Estimates for ideal, clean interfaces

{"compound": "CuPd(110) on CdF2(110) (fluorite structure)", "method": "estimated r2SCAN+rVV10", "remark": "this method failed a lab check: a work of adhesion's change between two substrates", "work of separation (WoS) [J/m^2]": 1.2}
{"compound": "TaN(10-10) [P-6m2]/rhombohedral Zr3O(11-23) stack", "method": "estimated r2SCAN+rVV10", "work of interfacial separation [J/m^2]": 3.9}
{"compound": "Ga(010) on La-terminated La2SiO5(010)", "method": "estimated r2SCAN+rVV10", "remark": "this method failed a lab check: a work of adhesion's change between two substrates", "work of separation (WoS) [J/m^2]": 1}
{"compound": "Ce(001) on Sr2TiO4(001)", "method": "estimated r2SCAN+rVV10", "remark": "this method failed a lab check: a work of adhesion's change between two substrates", "work of separation (WoS) [J/m^2]": 1.5}
{"compound": "β′-NbRu(110)/tetragonal BaTiO3(100) stack", "method": "estimated r2SCAN+rVV10", "remark": "this method failed a lab check: work of separation", "work of interfacial separation [J/m^2]": 2.6}
{"compound": "fcc Pd(100)/orthorhombic TiSi(210) stack", "method": "estimated r2SCAN+rVV10", "work of interfacial separation [J/m^2]": 4.2}
{"compound": "monoclinic AlNbO4(110)/cubic Cs2TeCl6(110) stack", "method": "estimated r2SCAN+rVV10", "work of interfacial separation [J/m^2]": 0.3}
{"compound": "orthorhombic Nb2C(201)/hexagonal Dy(0001) stack", "method": "estimated r2SCAN+rVV10", "work of interfacial separation [J/m^2]": 3.5}
{"compound": "monoclinic Nb2Se3(10-1)/cubic V3Sb(100) stack", "method": "estimated r2SCAN+rVV10", "work of interfacial separation [J/m^2]": 1.8}
{"compound": "cubic TiW(111) [bcc (111)]/D03 Fe3Si(111) stack", "method": "estimated r2SCAN+rVV10", "work of interfacial separation [J/m^2]": 4.7}
{"compound": "tetragonal WSi2(001)/trirutile ZnSb2O6(100) stack", "method": "estimated r2SCAN+rVV10", "remark": "this method failed a lab check: work of separation", "work of interfacial separation [J/m^2]": 2.8}
{"compound": "tetragonal WSi2(001)/α-Pa(110) stack", "method": "estimated r2SCAN+rVV10", "work of interfacial separation [J/m^2]": 3.7}
{"compound": "monoclinic As2S3(010)/hexagonal Li3As(0001) stack", "method": "estimated r2SCAN+rVV10", "work of interfacial separation [J/m^2]": 0.6}
{"compound": "orthorhombic Ru2Si(010)/orthorhombic NaAlF4(010) stack", "method": "estimated r2SCAN+rVV10", "remark": "this method failed a lab check: work of separation", "work of interfacial separation [J/m^2]": 0.4}
{"compound": "cubic PtAl(110)/hcp Os(0001) stack", "method": "estimated r2SCAN+rVV10", "work of interfacial separation [J/m^2]": 3.8}
{"compound": "tetragonal Pd4S(110)/hexagonal LiO(11-20) stack", "method": "estimated r2SCAN+rVV10", "remark": "this method failed a lab check: work of separation", "work of interfacial separation [J/m^2]": 1.8}